Values estimated by a neural network:

ML-HSE06 gives monoclinic HfSr14Rb2Te9P2 in P21 a birefringence of 0.05.
ML-HSE06 predicts that La3Sc5ZrO14 in P321 has a birefringence of 0.03.
ML-HSE06 gives monoclinic SnNb4Zr2Li2Cl18 in P21/m a birefringence of 0.13.
ML-HSE06 predicts that monoclinic WFeSr4O8 in C2/m has a birefringence of 0.04.
ML-HSE06 predicts that orthorhombic Ba4AsNO in Cmcm has a birefringence of 0.08.
ML-HSE06 predicts that Ba5Sn3B4F34 in R-3 has a birefringence of 0.00.
ML-r²SCAN and r²SCAN+rVV10 predicts that In4Ga2Se6S3 in P21 has a birefringence of 0.06.
ML-r²SCAN predicts that Ba3LiNF7 in R-3 has a birefringence of 0.05.
ML-HSE06 predicts that cubic BaKF3 in Pm-3m has a birefringence of 0.00.
ML-HSE06, on the structure from r²SCAN+U, of the electrons alone, at long wavelengths predicts that triclinic NiFe2MnSe2O2 in P-1 has a birefringence of 0.58.
ML-HSE06 predicts that monoclinic Mo3GaAl2Ac3O18 in Cc has a birefringence of 0.03.
ML-r²SCAN, of the electrons alone, at long wavelengths gives tetragonal HgPb4SeS4 in I4/m a birefringence of 0.07.
ML-HSE06 predicts that monoclinic zinc metavanadate (ZnV2O6) in C2/m has a birefringence of 0.26.
ML-r²SCANh, of the electrons alone, at long wavelengths gives orthorhombic ZnMgSiO4 in Imma a birefringence of 0.02.
ML-r²SCAN predicts that rhombohedral Zr7Zn2O16 in R-3 has a birefringence of 0.04.
ML-r²SCAN+U and PBEsol+U predicts that triclinic Gd2SnS2O14Te2 in P-1 has a birefringence of 0.12.
ML-HSE06 gives triclinic CsSiAsTe in P-1 a birefringence of 0.37.
ML-HSE06 gives orthorhombic MnScCsSe3 in Cmcm a birefringence of 0.40.
ML-r²SCANh, of the electrons alone, at long wavelengths predicts that Ge7B in P-43m has a birefringence of 0.01.
ML-HSE06 gives monoclinic InNiNa2F7 in C2/c a birefringence of 0.01.
ML-r²SCAN+U and HSE06 predicts that monoclinic NiLa2CO6 in P21/c has a birefringence of 0.05.
ML-r²SCAN gives orthorhombic AlNa2F5 in Immm a birefringence of 0.01.
ML-HSE06, of the electrons alone, at long wavelengths predicts that rhombohedral Hf7Sr2O16 in R-3 has a birefringence of 0.03.
ML-r²SCAN+U and HSE06 gives tetragonal CeKSi2O7 in P4/mbm a birefringence of 0.05.